Neural-network predictions for materials that may not exist (not first-principles results)

1. melt-quenched amorphous (TiO₂)₀.₇₈₇(La₂O₃)₀.₀₉₃(ZnO)₀.₁₂: ML-r2SCAN (remark: a learned potential made the glass) static dielectric constant 28.6